Estimates for ideal, clean interfaces

| compound | functional | remark | separation work [J/m^2] |
|---|---|---|---|
| LaLuO₃(100) (Pnma) on a BaZrO₃(110) (Pm3̄m) substrate | ML-r2SCAN+rVV10 | - | 2.81 |
| Fd-3m LaPt2(111) on Fm-3m PaAs(100) | ML-r2SCAN+rVV10 | - | 2.36 |
| SrRuO₃(100) (Pnma) on a CoGa(110) (Pm3̄m) substrate | ML-r2SCAN+rVV10 | - | 1.87 |
| NiS(112̄0) (R3m) on a NaScO₂(0001) (R3̄m) substrate | ML-r2SCAN+rVV10 | this method failed a lab check: work of separation | 0.78 |